Source of all values: a machine-learned model estimating the named method's output, not calculations or measurements. Some random noise has been added.

Here the work of separation (relaxed, with the impurity staying on whichever surface gives the lower energy) for an interface holding N at 13.2 atoms per nm² between Os(0001) and MoN(10-10) (remark: this method has passed no lab check, and failed one on pairs that react) is given by ML-r²SCAN+rVV10 as 0.2 J/m².
If ML-r²SCAN+rVV10 is used for a layer of Pt(111) on a substrate of CaF2(111) with B at 0.38 monolayer coverage sandwiched between them (remark: this method failed a lab check: a work of adhesion's change between two substrates), the resulting relaxed work of separation (cost per unit area of detaching the film, with the impurity on the more favourable face) is 0.8 J/m².
We consider a layer of Tl(0001) on a substrate of TaSi2(10-11) with 8.8 C atoms per square nanometre sandwiched between them (remark: this method has passed no lab check, and failed one on pairs that react), for which the ML-r²SCAN+rVV10 relaxed work of adhesion is about 0.9 J/m².
If ML-r2SCAN is used for Rh(111) on β-gallia-type Ga2O3(100) with 7.6 Cl atoms per square nanometre trapped beneath the film (remark: not checked against measurements), the resulting work of separation (relaxed, with the impurity staying on whichever surface gives the lower energy) is 0.2 J/m².
Evaluating the work of adhesion (energy per area to part the interface into relaxed surfaces, leaving the impurity where the energy is lower) for the In(101)/Al-terminated LiAlO2(101) interface with Cr at a coverage of 1.11 ML (remark: this method failed a lab check: a work of adhesion's change between two substrates) with ML-r²SCAN+rVV10 gives 1.7 J/m².
The value we adopt for the ML-r²SCAN+rVV10 work of separation (relaxed separated slabs minus the joined interface, per unit area, with the impurity on its preferred side) of a layer of Pd(111) on a substrate of Al-terminated LiAlO2(101) with 12.0 atoms/nm² of P sandwiched between them (remark: this method failed a lab check: a work of adhesion's change between two substrates) is about 0.8 J/m².
The relaxed adhesion energy (work per area to split the interface, minimized over which surface keeps the impurity) that ML-r2SCAN assigns to Mo(110) on Ti-terminated TiB2(0001) with B at 11.1 atoms per nm² trapped beneath the film (remark: not checked against measurements) is 5.65 J/m².
